These calculated values have been blurred a little, so none is exact.

Evaluating the diffusional activation energy for vacancy-assisted diffusion of substitutional Cu on Au sites in gold (Au) with approximate r2SCAN gives about 0.8 eV.
In the case of vacancy-assisted diffusion of substitutional Mg on W sites in tungsten (W), the diffusional activation energy from approximate r2SCAN is about 4.59 eV.
Using approximate r2SCAN, we find that the diffusional activation energy for Cu migration by the vacancy mechanism in Nb (Im-3m, bcc, on Nb's site, paired with a vacancy of Nb) is 2.97 eV.
Within approximate r2SCAN, the diffusional activation energy for vacancy-assisted diffusion of substitutional Mg on Ir sites in iridium (Ir) comes to 4.1 eV.
Applied to vacancy-assisted diffusion of substitutional Mn on Au sites in gold (Au), approximate r2SCAN gives the diffusional activation energy as 1.1 eV.
System: Zr migration by the vacancy mechanism in Cu (Fm-3m, fcc, on Cu's site, paired with a vacancy of Cu); functional: approximate r2SCAN; diffusional activation energy: 1.75 eV.
